Surrogate-model predictions

With estimated HSE06, we obtain for a single Fe interstitial directly beside Br on the O sublattice in m-HfO2 (remark: shallow levels aren't counted) an energy of the 0/-1 transition above the valence band top of 5.04 eV.

Calculations on the Y_Ga-Zn_i complex in InGaZnO4 (space group P2/m) (an ordered alloy) with surrogate HSE06 (remark: shallow levels aren't counted) yield a E(+2/0) − E_VBM of 2.95 eV.

Calculations on a complex of La at a B site and a Ta atom occupying a B site in hexagonal BN with ML-estimated HSE06 yield a binding energy, neutral complex from neutral partners of 1.09 eV.

With ML-predicted HSE06, we obtain for the In_Ti-Si_O pair in rutile TiO2 a binding energy (positive if they attract) (In_Ti(-1) + Si_O(0) → In_Ti–Si_O(-1)) of 0.2 eV.

Calculations on Be on Mo's site next to Ti on Mo's site in 2H-MoS2 with ML-estimated HSE06 yield a complex binding energy with E_F at the conduction band's bottom of -1.54 eV.

Calculations on a pair made of a C atom occupying a La lattice site and an interstitial vanadium atom in A-type La2O3 with ML-estimated HSE06 (remark: shallow levels aren't counted) yield an E(3-/4-) - E_VBM of 4.42 eV.

With surrogate HSE06, we obtain for the -2 state of interstitial N atoms in SiC (3C) a migration enthalpy of 2.32 eV.

Calculations on nickel in place of one aluminum atom next to an extra, interstitial oxygen atom in θ-Al2O3 with ML-estimated HSE06 (remark: shallow levels aren't counted) yield a transition level above valence band (-1/-3) of 4.01 eV.

With surrogate HSE06, we obtain for a complex of substitutional Pd on the Si sublattice and a C interstitial in Si-I (remark: shallow levels aren't counted) a +1/0 transition level relative to the CBM (downward) of 0.96 eV.

With ML-estimated DFT-HSE06, we obtain for a complex of an interstitial vanadium atom and an interstitial H atom in bixbyite Y2O3 (remark: shallow levels aren't counted) a transition level above valence band (-1/-2) of 5.53 eV.

Calculations on a nearest-neighbor pair of silicon in place of one tin atom and rhenium at a tin site in cassiterite (SnO2) with estimated HSE06 (remark: shallow levels aren't counted) yield a transition level below conduction band (+2/+1) of 0.45 eV.

Calculations on the W_Zr substitutional defect and interstitial C on neighbouring sites in monoclinic ZrO2 with surrogate HSE06 (remark: shallow levels aren't counted) yield a (+4/+2) level measured from the valence band maximum of 2.34 eV.

Calculations on a single Cu vacancy as a nearest neighbour of the N-on-O substitution in Cu2O (space group Pn-3m) with ML-estimated HSE06 yield a fixed-charge binding energy for N_O(0) + v_Cu(0) → N_O–v_Cu(0) of 1 eV.

With estimated r2SCAN, we obtain for Mo atom at an interstitial site in charge state +1 in BeO (space group P63mc) (wurtzite) a hopping barrier for long-range diffusion of 2.04 eV.

Calculations on the nearest-neighbour pair of the Re_Ga substitutional defect and a single Ga interstitial in wurtzite GaN with estimated HSE06 (remark: shallow levels aren't counted) yield a +4/+3 ionization level above the VBM of 0.56 eV.

With surrogate r2SCAN, we obtain for Sb(i), q = +5 in GeO2 (space group P42/mnm) (rutile) a migration barrier of 2.12 eV.